- lanthanum hafnium carbide LaHf3C2 (P63/mmc, #194): ML-r2SCAN, quasi-harmonic to first order αV/3 at 300 K (r2SCAN) 6.1 ×10⁻⁶ K⁻¹
- CuB2O4 (I-42d): ML-r2SCAN, quasi-harmonic to first order αV/3 at 300 K (r2SCAN) 3.6 ×10⁻⁶ K⁻¹
- Hf2Mn3Fe (P4332): ML-r2SCAN, quasi-harmonic to first order αV/3 at 300 K (r2SCAN) 9.9 ×10⁻⁶ K⁻¹
- Li2CaSiS4 (I-42m, #121): ML-r2SCAN+rVV10 mean linear CTE at 300 K 17.0 ×10⁻⁶ K⁻¹
- Sr5YbPd3RhO14 (Cc, #9): ML-r2SCAN, quasi-harmonic to first order αV/3 at 300 K (r2SCAN) 9.3 ×10⁻⁶ K⁻¹
- Hf3Cu3SbIrRh6 (I4/mmm, #139): ML-r2SCAN, quasi-harmonic to first order αV/3 at 300 K (r2SCAN) 9.1 ×10⁻⁶ K⁻¹
- scandium thorium nitride Sc2ThN3 (I4/mmm, #139): ML-r2SCAN, quasi-harmonic to first order αV/3 at 300 K (r2SCAN) 8.2 ×10⁻⁶ K⁻¹
- barium zirconium oxide Ba2Zr7O16 (R-3, #148): ML-r²SCAN mean linear CTE at 300 K 7.4 ×10⁻⁶ K⁻¹
- francium vanadium nitride FrVN2 (P-3c1, #165): ML-r2SCAN+rVV10 mean linear CTE at 300 K 6.9 ×10⁻⁶ K⁻¹
- NdCrGeO5 (Pc, #7): ML-r2SCAN, quasi-harmonic to first order αV/3 at 300 K (r2SCAN) 6.4 ×10⁻⁶ K⁻¹
- GaFe7Ge7Ir (Cmmm, #65): ML-r2SCAN, quasi-harmonic to first order αV/3 at 300 K (r2SCAN) 13.2 ×10⁻⁶ K⁻¹
- rhodium scandium oxide RhScO3 (C2/c, #15): ML-r2SCAN+U mean linear CTE at 300 K 4.9 ×10⁻⁶ K⁻¹